These calculated values have been blurred a little, so none is exact

The Sr–vacancy complex (Sr_Hf–V_O) in o-HfO₂ (space group No. 29) was studied in approximate HSE06 (remark: the host may rearrange around Sr_Hf–v_O(+2)), where its E_c − ε(+2/0) equals 5.24 eV. Within approximate HSE06, the N–Ta complex (N_O–Ta_Hf) in ordered Hf₀.₅Zr₀.₅O₂ (space group No. 7) (alloy in an ordered configuration) is found to have a pair binding energy ((N_O–Ta_Hf) (q = 0) from N_O (q = -1) + Ta_Hf (q = +1), energy released on pairing) of 0.69 eV. The In–N complex (In_Ga–Nᵢ) in wurtzite GaN was studied in approximate HSE06, where its ε(+1/0) − E_v equals 2.47 eV. Within approximate HSE06, the vacancy–vacancy complex (V_O–V_O) in α-Al₂O₃ (space group No. 167) (remark: v_O–v_O(-4) may not be converged; the host may rearrange around v_O–v_O(-4)) is found to have an ε(-2/-4) − E_v of 8.11 eV. The Ca–Sr complex (Ca_Zr–Sr_Zr) in monoclinic O₂Zr (space group No. 14) was studied in approximate HSE06 (remark: the host may rearrange around Ca_Zr–Sr_Zr(-2); the host may rearrange around Sr_Zr(0)), where its pair binding energy ((Ca_Zr–Sr_Zr) (q = -2) from Ca_Zr (q = -2) + Sr_Zr (q = 0), energy released on pairing) equals 0.76 eV. Sn diffusing interstitially in O₂Ti (space group No. 141) (anatase, +4 charge state) was studied in approximate r²SCAN (remark: In r2SCAN a form with the displaced host atom further from the guest, or the host further rearranged, lies up to 0.2 eV below the lowest compact form), where its migration barrier for 3D diffusion equals 1.08 eV. The B–vacancy complex (B_C–V_Si) in 3C-CSi (space group No. 216) was studied in approximate HSE06 (remark: B_C–v_Si(0) can rearrange into a lower defect; B_C–v_Si(-1) can rearrange into a lower defect), where its ε(0/-1) − E_v equals 1.34 eV. Within approximate HSE06, the B–vacancy complex (B_Si–V_N) in beta-N₄Si₃ (remark: B_Si–v_N(-4) can rearrange into a lower defect; the host may rearrange around B_Si–v_N(-4); B_Si–v_N(-4) may not be converged) is found to have a pair binding energy ((B_Si–V_N) (q = -4) from B_Si (q = -1) + V_N (q = -3), energy released on pairing) of -1.65 eV.